Surrogate-model predictions

{"compound": "MgO2H2(0001) deposited on lead telluride (111)", "method": "estimated r2SCAN+rVV10", "interface separation energy [J m⁻²]": 0.26}
{"compound": "Cmcm CaSO4(010) on P4/mmm K2PdCl4(001)", "method": "estimated r2SCAN+rVV10", "interface separation energy [J m⁻²]": 0.28}
{"compound": "zirconium monosilicide (111) deposited on Nb4O5(101)", "method": "estimated r2SCAN+rVV10", "interface separation energy [J m⁻²]": 2.48}
{"compound": "RbLaS2(0001) deposited on calcium dialuminate (110)", "method": "estimated r2SCAN+rVV10", "interface separation energy [J m⁻²]": 0.6}
{"compound": "TiW(111) [bcc (111)] deposited on Ni2In3(0001)", "method": "estimated r2SCAN+rVV10", "interface separation energy [J m⁻²]": 4}
{"compound": "Pm-3m YPd3(111) on Cmcm TiSi2(010)", "method": "estimated r2SCAN+rVV10", "interface separation energy [J m⁻²]": 3.29}
{"compound": "R3m MoS2(0001) on Fm-3m Na2O(110)", "method": "estimated r2SCAN+rVV10", "interface separation energy [J m⁻²]": 0.4}
{"compound": "Pnma PtSi(100) on P21/m MoTe2(001)", "method": "estimated r2SCAN+rVV10", "interface separation energy [J m⁻²]": 0.84}
{"compound": "nickel(II) sulfide (11-20) deposited on CuAu(101)", "method": "estimated r2SCAN+rVV10", "interface separation energy [J m⁻²]": 1.51}
{"compound": "thorium monophosphide (100) deposited on hafnium silicate (110)", "method": "estimated r2SCAN+rVV10", "remark": "this method failed a lab check: work of separation", "interface separation energy [J m⁻²]": 0.85}
{"compound": "AlGaAs2(001) [zincblende (100)] deposited on magnesium aluminate (100)", "method": "estimated r2SCAN+rVV10", "interface separation energy [J m⁻²]": 1.43}
{"compound": "thallium bismuth sulfide (0001) deposited on magnesium stannide (111)", "method": "estimated r2SCAN+rVV10", "interface separation energy [J m⁻²]": 0.34}
{"compound": "titanium disilicide (010) (C54 structure)–CuPd(110) interface", "method": "estimated r2SCAN+rVV10", "remark": "this method has passed no lab check, and failed one on pairs that react", "work of interfacial separation per unit area [J m⁻²]": 3.65}
{"compound": "P4/mbm Nb3Si2(100) on Fm-3m TiN(100)", "method": "estimated r2SCAN+rVV10", "interface separation energy [J m⁻²]": 2.62}
{"compound": "Pnma SrSnO3(001) on Fm-3m Mg2Si(110)", "method": "estimated r2SCAN+rVV10", "interface separation energy [J m⁻²]": 1.89}
{"compound": "hafnium diboride (10-11) deposited on diyttrium carbide (0001)", "method": "estimated r2SCAN+rVV10", "interface separation energy [J m⁻²]": 2.76}